Rough figures, taken from calculations and perturbed at random.

What does approximate DFT (r2SCAN) give for the W_sep (unrelaxed) of largely disordered LaMo on amorphous Al2O3 with 7 O/nm² between them (remark: a learned potential made the glass)? about 2.7 J/m².
Result for monolayer GaS on Sn(101), approximate r²SCAN+rVV10 level, Wad (unrelaxed): about 0.16 J/m².
Question: For the W (100)/WSSe monolayer (S side down) junction, what is the Wad (unrelaxed) in approximate r²SCAN+rVV10? Answer: about 2.31 J/m².
Turning to the TaSe2/MoSe2 monolayer junction, the approximate r²SCAN+rVV10 Wad (unrelaxed) amounts to about 0.77 J/m².
Our approximate r²SCAN+rVV10 estimate of the Wad (unrelaxed) for the W (111)/MoSSe monolayer (S side down) junction (remark: the sheet didn't stay whole) is about 2.97 J/m².
For a system consisting of largely disordered LuZr on a-HfSiO4, interfacial oxygen 2 nm⁻² (remark: a learned potential made the glass), the approximate DFT (r2SCAN) W_sep (unrelaxed) is 3.6 J/m².
For the Wad (unrelaxed) of the Ag (111)/WSSe monolayer (S side down) junction, approximate r²SCAN+rVV10 yields about 0.4 J/m².
Entry for the Ir (110)/PtS2 monolayer junction: approximate r²SCAN+rVV10 Wad (unrelaxed) = about 2.0 J/m².
If you need the W_sep (unrelaxed) for largely disordered Y on amorphous Al2O3 with 4.5 O/nm² between them (remark: a learned potential made the glass), approximate DFT (r2SCAN) gives about 4.12 J/m².
When largely disordered Y3Nb on a-ZrO2 (remark: a learned potential made the glass) is treated with approximate DFT (r2SCAN), the W_sep (unrelaxed) is 4.75 J/m².
The approximate DFT (r2SCAN) result for the W_sep (unrelaxed) of largely disordered LuW on a-Al2O3, interfacial oxygen 4.5 nm⁻² (remark: a learned potential made the glass) is about 3.3 J/m².
Result for monolayer phosphorene on Ru(11-20) (remark: the sheet didn't stay whole), approximate r²SCAN+rVV10 level, Wad (unrelaxed): 6.12 J/m².
The approximate r²SCAN+rVV10 number for the Wad (unrelaxed) of the As (01-12)/WSSe monolayer (S side down) junction is 0.32 J/m².
At the approximate DFT (r2SCAN) level, the W_sep (unrelaxed) for Mo3Re on a-SiO2 (remark: a learned potential made the glass) is 2.4 J/m².
